At the ML-DFT (r2SCAN) level, the rhombohedral N32 Sn23 Ti1(10-11) surface (R-3m, no. 166) shows a specific surface energy of 1.79 J/m^2.

According to ML-r2SCAN+rVV10, the tetragonal As2 Ca4 Li1 Na1 O2(001) surface (I4/mmm, no. 139) has a specific surface energy of 0.76 J/m^2.

According to ML-DFT (r2SCAN), the cubic Hf3 N1 Ta3(110) surface (Fd-3m, no. 227) has a specific surface energy of 2.30 J/m^2.

At the ML-DFT (r2SCAN) level, the (010) surface of HfTaAl10B6P (Cmcm) shows a specific surface energy of 1.28 J/m^2.

According to ML-DFT (r2SCAN), the orthorhombic Os2 Si1 Ti1(101) surface (Pnma, no. 62) has a specific surface energy of 2.53 J/m^2.

At the ML-r2SCAN+rVV10 level, the monoclinic B2 Hf1 Mg3 O8(102) surface (P21/c, no. 14) shows a specific surface energy of 1.28 J/m^2.

According to ML-DFT (r2SCAN), the (100) surface of Sr2VTiO6 (Fm-3m) has a specific surface energy of 1.20 J/m^2.

At the ML-r2SCAN+rVV10 level, the tetragonal Ge1 P4 Si1 Zn2(100) surface (I-42m, no. 121) shows a specific surface energy of 1.14 J/m^2.

At the ML-DFT (r2SCAN) level, the (11-20) surface of Ho4Al3InO12 (P63cm) shows a specific surface energy of 1.31 J/m^2.

At the ML-DFT (r2SCAN) level, the cubic Pb1 Sr2(110) surface (Fm-3m, no. 225) shows a specific surface energy of 0.53 J/m^2.

According to ML-DFT (r2SCAN), the trigonal Al1 Cu1 S2(01-13) surface (P3m1, no. 156) has a specific surface energy of 0.47 J/m^2.

According to ML-DFT (r2SCAN), the (11-20) surface of Cu6ZnIr (P-6m2) has a specific surface energy of 1.65 J/m^2.

According to ML-DFT (r2SCAN), the (10-11) surface of IrGe (P63/mmc) has a specific surface energy of 1.56 J/m^2.

According to ML-DFT (r2SCAN), the orthorhombic Ba2 Sb6 Sn3(100) surface (Pnma, no. 62) has a specific surface energy of 0.37 J/m^2.

According to ML-DFT (r2SCAN), the monoclinic O2 Sb2 Sc3(10-1) surface (C2/m, no. 12) has a specific surface energy of 0.57 J/m^2.

At the ML-DFT (r2SCAN) level, the (110) surface of Mg5Rh6Si (Cmmm) shows a specific surface energy of 1.90 J/m^2.